Estimates for ideal, clean interfaces

formula & method & remark & interfacial cleavage energy [J m⁻²] \\
\hline
Ca(111) on Re-ended ReB2(0001) (rhenium diboride structure) & estimated r²SCAN+rVV10 & this method has passed no lab check, and failed one on pairs that react & 2.4 \\